Machine-learning estimates (not simulated directly).

Calculations on a-Ge<sub>0.57</sub>Sc<sub>0.28</sub>Si<sub>0.15</sub>O<sub>1.86</sub> with ML-r²SCAN (remark: a learned potential made the glass) yield a dielectric constant κ (static) of 9.

With ML-r²SCAN, we obtain for amorphous Ti52Bi48 oxide (remark: a learned potential made the glass) a dielectric constant κ (static) of 31.

With ML-r²SCAN, we obtain for a-Ga<sub>0.14</sub>Ge<sub>0.35</sub>Sb<sub>0.51</sub> (remark: a learned potential made the glass) a dielectric constant κ (static) of 27.

Calculations on amorphous Zn45W23Ge21Ga11 oxide with ML-r²SCAN (remark: a learned potential made the glass) yield a dielectric constant κ (static) of 11.

With ML-r²SCAN, we obtain for a-Ga<sub>0.52</sub>Zn<sub>0.32</sub>In<sub>0.16</sub>O<sub>1.34</sub> (remark: a learned potential made the glass) a dielectric constant κ (static) of 13.

With ML-r²SCAN, we obtain for amorphous Hf79Si21 oxynitride with 26% N (remark: a learned potential made the glass) a dielectric constant κ (static) of 18.

Calculations on amorphous silicon boron strontium oxynitride (B/(Si+B+Sr) = 0.17, Sr/(Si+B+Sr) = 0.05, N/(N+O) = 0.41) with ML-r²SCAN (remark: a learned potential made the glass) yield a dielectric constant κ (static) of 5.9.

With ML-r²SCAN, we obtain for amorphous Y54Ti24Si15Hf7 oxide (remark: a learned potential made the glass) a dielectric constant κ (static) of 18.

With ML-r²SCAN, we obtain for a-Ti<sub>0.74</sub>La<sub>0.26</sub>O<sub>1.87</sub> (remark: a learned potential made the glass) a dielectric constant κ (static) of 29.

Calculations on a-Hf<sub>0.49</sub>Al<sub>0.32</sub>Zr<sub>0.1</sub>Si<sub>0.09</sub>O<sub>1.84</sub> with ML-r²SCAN (remark: a learned potential made the glass) yield a dielectric constant κ (static) of 15.

Calculations on amorphous silicon barium oxynitride (Ba/(Si+Ba) = 0.45, N/(N+O) = 0.49) with ML-r²SCAN (remark: a learned potential made the glass) yield a dielectric constant κ (static) of 13.

Calculations on amorphous Si49Al43Y8 oxynitride with 39% N with ML-r²SCAN (remark: a learned potential made the glass) yield a dielectric constant κ (static) of 9.

Calculations on a-Ta<sub>0.73</sub>Hf<sub>0.17</sub>Nb<sub>0.1</sub>O<sub>2.415</sub> with ML-r²SCAN (remark: a learned potential made the glass) yield a dielectric constant κ (static) of 19.

With ML-r²SCAN, we obtain for a-Ge<sub>0.51</sub>Si<sub>0.05</sub>P<sub>0.15</sub>S<sub>0.29</sub> (remark: a learned potential made the glass) a dielectric constant κ (static) of 19.

With ML-r²SCAN, we obtain for amorphous silicon strontium oxynitride (Sr/(Si+Sr) = 0.2, N/(N+O) = 0.48) (remark: a learned potential made the glass) a dielectric constant κ (static) of 8.

Calculations on a-Sn<sub>0.79</sub>Ga<sub>0.21</sub>O<sub>1.9</sub> with ML-r²SCAN (remark: a learned potential made the glass) yield a dielectric constant κ (static) of 14.

With ML-r²SCAN, we obtain for a-Ge<sub>0.44</sub>Te<sub>0.23</sub>Se<sub>0.11</sub>S<sub>0.22</sub> (remark: a learned potential made the glass) a dielectric constant κ (static) of 19.

Calculations on a-Si<sub>0.63</sub>N<sub>0.1</sub>O<sub>0.1</sub>H<sub>0.17</sub> (ρ = 2.040 g/cm³) with ML-r²SCAN (remark: a learned potential made the glass) yield a dielectric constant κ (static) of 10.

With ML-r²SCAN, we obtain for a-W<sub>0.85</sub>Y<sub>0.15</sub>O<sub>2.77</sub> (remark: a learned potential made the glass) a dielectric constant κ (static) of 11.

With ML-r²SCAN, we obtain for a-Si<sub>0.73</sub>Al<sub>0.27</sub>O<sub>1.865</sub> (remark: a learned potential made the glass) a dielectric constant κ (static) of 4.5.

Calculations on amorphous In86Ge7W7 oxide with ML-r²SCAN (remark: a learned potential made the glass) yield a dielectric constant κ (static) of 17.

With ML-r²SCAN, we obtain for amorphous Ge34As8Se58 (remark: a learned potential made the glass) a dielectric constant κ (static) of 12.

Calculations on amorphous Ti57Ta38Al5 oxide with ML-r²SCAN (remark: a learned potential made the glass) yield a dielectric constant κ (static) of 23.

With ML-r²SCAN, we obtain for amorphous Si41Ti30Co29 oxide (remark: a learned potential made the glass) a dielectric constant κ (static) of 9.